# Values estimated by a neural network for materials that may not exist (not first-principles results)

GeSnSe4 in I-4, (100) surface; ML-r2SCAN+rVV10; specific surface energy: 0.47 J m-2
Ti4P3 in I-43d, (211) surface; ML-r2SCAN+D4; specific surface energy: 1.77 J m-2
ThSi (101) in Pma2, no. 28; ML-DFT (PBEsol); specific surface energy: 1.35 J m-2
Cs8ReAs14O4 in C2, (10-1) surface; ML-r2SCAN+rVV10; specific surface energy: 0.18 J m-2
W3Ge4 (001) in I4/mmm, no. 139; ML-r2SCAN meta-GGA; specific surface energy: 1.48 J m-2
layered perovskite Ca2Nb2O7 (100) in P21, no. 4; ML-r2SCAN meta-GGA; specific surface energy: 1.01 J m-2
NaIr3Si2 (001) in Imma, no. 74; ML-r2SCAN meta-GGA; specific surface energy: 1.69 J m-2
LaRb5F8 (100) in I-4m2, no. 119; ML-r2SCAN meta-GGA; specific surface energy: 0.28 J m-2
Sr7Rh23O40 (111) in C2/m, no. 12; ML-r2SCAN+rVV10; specific surface energy: 1.54 J m-2
Eu2Nb4V4W2O25 in P-6m2, (10-11) surface; ML-r2SCAN meta-GGA; specific surface energy: 1.03 J m-2
SrLaGaTiO6 (211) in F-43m, no. 216; ML-r2SCAN meta-GGA; specific surface energy: 1.41 J m-2
SrZnBr4 (001) in I41/a, no. 88; ML-r2SCAN+rVV10; specific surface energy: 0.27 J m-2